La4Zr2Ga2Cu11Rh (space group Pm-3m) by ML-r2SCAN meta-GGA -> plasma frequency ωp 3.12 eV
TiNi2Ga (space group I4/mmm, no. 139) by ML-r2SCAN meta-GGA -> plasma frequency ωp 3.40 eV
Sc2Au (space group I4/mmm) by ML-r2SCAN meta-GGA -> plasma frequency ωp 3.59 eV
ScCu6Al6 (space group Immm, no. 71) by ML-r2SCAN meta-GGA -> plasma frequency ωp 5.06 eV